monoclinic CuCo<sub>8</sub>V<sub>2</sub>Zr<sub>3</sub>F (space group Pm, #6)
functional: ML-r2SCAN meta-GGA
ω<sub>p</sub>: 1.77 eV

Pd3S4 (space group C2/m)
functional: ML-r²SCAN+rVV10, from the Fermi surface
mean plasma frequency: 3.04 eV

hexagonal Zn<sub>3</sub>Au<sub>2</sub>Y (space group P6/mmm, #191)
functional: ML-r2SCAN meta-GGA
ω<sub>p</sub>: 5.67 eV

tetragonal PtY<sub>2</sub>Ta (space group I-4m2, #119)
functional: ML-r2SCAN meta-GGA
ω<sub>p</sub>: 2.72 eV

tetragonal AlNi<sub>14</sub>Si (space group P4/mmm, #123)
functional: ML-r2SCAN meta-GGA
ω<sub>p</sub>: 4.19 eV

rhombohedral Pd<sub>8</sub>SnNi<sub>12</sub>Ga<sub>8</sub>Ti<sub>9</sub> (space group R-3m, #166)
functional: ML-r2SCAN meta-GGA
ω<sub>p</sub>: 2.37 eV

tetragonal AuTi<sub>2</sub>HfB (space group P4/mmm, #123)
functional: ML-r2SCAN meta-GGA
ω<sub>p</sub>: 2.10 eV

Y3Mn5NiRh10 (space group C2221)
functional: ML-r2SCAN meta-GGA
ω<sub>p</sub>: 2.78 eV

rhombohedral Sn<sub>6</sub>In<sub>9</sub>La<sub>20</sub>Sr<sub>6</sub>Ge<sub>12</sub> (space group R-3, #148)
functional: ML-r2SCAN meta-GGA
ω<sub>p</sub>: 1.10 eV

Y4GeS4 (space group C2/m)
functional: ML-r²SCAN+rVV10
ω<sub>p</sub>: 0.98 eV

monoclinic Sn<sub>2</sub>Ag<sub>3</sub>Sc (space group C2/m, #12)
functional: ML-r2SCAN meta-GGA
ω<sub>p</sub>: 3.47 eV

monoclinic In<sub>5</sub>Pd<sub>13</sub> (space group C2/m, #12)
functional: ML-r2SCAN meta-GGA
ω<sub>p</sub>: 4.09 eV